Surrogate-model predictions.

Ba5P2F4 (P3m1); ML-r2SCAN meta-GGA; E_f -2.78 eV atom⁻¹